Learned estimates of DFT results (not first-principles results):

* RuTcCd₉ZrLi₂₄ (space group Pmmm, no. 47): ML-PBEsol electrical resistivity at 300 K 34.9 μΩ·cm
* Ti₂LuC₃ (space group P3̄m1, no. 164): ML-r2SCAN electrical resistivity at 300 K 14.8 μΩ·cm
* Pt₂Ni₈CoGa₇ (space group C2/m, no. 12): ML-r2SCAN electrical resistivity at 300 K 17.4 μΩ·cm
* ScSrSi₄ (space group Pbam, no. 55): ML-r2SCAN electrical resistivity at 300 K 50 μΩ·cm
* ZrAt₃N₄ (space group Pm3̄m, no. 221): ML-r2SCAN electrical resistivity at 300 K 44.1 μΩ·cm
* MoTh (space group Imma, no. 74): ML-PBEsol+SOC electrical resistivity at 300 K 46.2 μΩ·cm
* ZrGeTe (space group P4/nmm, no. 129): ML-r2SCAN electrical resistivity at 300 K 20.9 μΩ·cm
* Ta7S12 (space group C2/m): ML-r2SCAN electrical resistivity at 300 K 212 μΩ·cm
* Sc5Au2In4 (space group Pbam): ML-r2SCAN electrical resistivity at 300 K 45.1 μΩ·cm
* GePd₂Al₃ (space group P6₃/mcm, no. 193): ML-r2SCAN electrical resistivity at 300 K 13.3 μΩ·cm
* Mg₂Nd₂Ca₃S₂ (space group P4/mmm, no. 123): ML-r2SCAN electrical resistivity at 300 K 45.0 μΩ·cm
* Al₆Zr₅ (space group I4₁md, no. 109): ML-PBEsol electrical resistivity at 300 K 55 μΩ·cm